# Estimates from a network trained on simulations for materials that may not exist

| Crystal | Space group | Functional | Remark | Result |
|---|---|---|---|---|
| aluminum silicon oxynitride glass (Si/(Al+Si) = 0.33, N/(N+O) = 0.06) | - | ML-r²SCAN+rVV10 | a learned potential made the glass | formation energy per atom -2.98 eV per atom |
| Gd6Co8Ge3Pd4Au2 | P3 | ML-r2SCAN meta-GGA | - | predicted electronic band gap 0.00 eV |
| Ta<sub>2</sub>NbAu | P4/mmm, No. 123 | ML-r2SCAN meta-GGA | - | shear elastic modulus 59 GPa |
| MgBe<sub>3</sub>Se<sub>4</sub> (010) | Pmn2<sub>1</sub>, No. 31 | ML-r²SCAN+rVV10 | - | IP 6.35 eV |
| Pd<sub>3</sub>Zn<sub>4</sub>Al<sub>2</sub> | C2/m, No. 12 | ML-r2SCAN meta-GGA | - | ω<sub>p</sub> 6.51 eV |
| GaN(11−20) covered by Co(0001) | - | ML-r²SCAN+rVV10 with HSE06 band edges | - | Φ<sub>Bn</sub> 1.21 eV |
| orthorhombic RuGa<sub>2</sub>(001)/cubic GaAs(110) heterojunction | - | ML-r²SCAN+rVV10 with HSE06 band edges | - | hole barrier from RuGa<sub>2</sub> into GaAs 0.81 eV |
| Re<sub>3</sub>C | Pnma, No. 62 | ML-r²SCAN, quasi-harmonic to first order | - | average linear CTE at 300 K (r2SCAN) 5.1 ×10⁻⁶ K⁻¹ |
| ErGa3 on Ge(111) | - | ML-r²SCAN with HSE06 band edges | this method failed a lab check; 4f levels left out | Φ<sub>Bn</sub> 0.42 eV |
| Li8Sb2Te | Immm | ML-r²SCAN+rVV10 | - | effective mass of electrons 0.39 m_0 |
| KGe<sub>2</sub>VO<sub>6</sub> | C2/c, No. 15 | ML-r²SCAN+U and HSE06 | - | ε<sub>s</sub> 8.5 |
| Lu3Si5 on InAlP2(001) | - | ML-r2SCAN meta-GGA | - | interfacial energy γ -0.10 J/m2 |